Au12Ge in Im-3 | ML-r2SCAN | estimated bandgap energy: 0.0 eV
Ca12Y3Ag5Ru3Pt in R3m, (10-11) surface | ML-r2SCAN | work function Φ: 2.8 eV
Na4Sn3S8 in C2/c, (110)-oriented surface | an ML model of the study of adsorption in HSE06+D4 (starting from r²SCAN+rVV10's structures) | adsorption energy ΔE_H calculated with HSE06+D4: 0.4 eV
a-HfO2 with a crystalline Mn overlayer | ML-r2SCAN (remark: a learned potential made the glass) | work of separation W_sep without relaxation: 2.8 J/m²
KGe3N3 in C2/m | ML-GW (G0W0@HSE06) | estimated bandgap energy: 2.9 eV
Fe4Ba5 in P4/mmm, (001) surface | ML-r2SCAN | surface formation energy: 0.2 J/m²
Sr3MnN3 in Cmcm, point defect Si_Mn | ML-HSE06 (remark: further charges may be stable) | donor level (+/0) above Ev: 0.5 eV
C5H7Cl3O in C2/m | ML-r²SCAN+rVV10 | incompressibility: 12 GPa
a-HfO2 with a Sb3Hf overlayer, with 4.5 interfacial O atoms per nm² | ML-r2SCAN (remark: a learned potential made the glass; this method failed a lab check) | effective work function: 4.3 eV
Cd2TeSe in P-4m2 | ML-r²SCAN+rVV10 | mean κ_lat at 300 K with no phonon–isotope scattering (r2SCAN phonon BTE): 4 W/(m K)
Ru in Fm-3m, dilute Ba solute | ML-r2SCAN | solution energy referenced to the solute's elemental chemical potential: 5.7 eV
CdTe in P6422, point defect F_Te | ML-r²SCAN+rVV10 with HSE06 band edges (remark: further charges may be stable) | donor level (+/0) above Ev: 0.9 eV
Sb2Se3 in P-31m, (0001)-oriented surface | ML-RPBE | N adsorption energy (RPBE): 2.5 eV
Pb5W8O22 in P63/m | ML-HSE06 | estimated bandgap energy: 2.3 eV
Hf10ScBi2N8 in Pmm2 | ML-r2SCAN | mean linear CTE at 300 K: 7 ×10⁻⁶ K⁻¹
Sr2ScAlTe5 in Cmc21 | ML-r²SCAN+rVV10 | mh*: 0.7 m_0
ZnO(10-10)/InP3 interface | ML-r²SCAN with HSE06 band edges (remark: this method failed a lab check) | n-type Schottky barrier height: 0.0 eV
amorphous Si56Sn10Te34 | ML-r²SCAN+rVV10 (remark: a learned potential made the glass) | dens.: 4.2 g/cm^3
YNb2B6 in Immm | ML-r2SCAN | electron-phonon resistivity at 300 K: 14 μΩ-cm
Ti3O(0001) [P-31c]/Bi2O2Te(101) [I4/mmm] | ML-r²SCAN+rVV10 with HSE06 band edges (remark: this method failed a lab check) | n-type Schottky barrier height: -0.6 eV
AgTl15As15I in P3m1, (0001) surface | ML-r2SCAN | surface formation energy: 0.1 J/m²
AgIn5S8 in Pmma | ML-r2SCAN | clamped-ion dielectric permittivity ε(∞): 7.1
K2ZnH2O in Cmcm, (131)-oriented surface | ML-r2SCAN | ionization energy: 3.6 eV
largely disordered WMo on amorphous HfSiO4 | ML-r2SCAN (remark: a learned potential made the glass) | work of separation W_sep without relaxation: 1.8 J/m²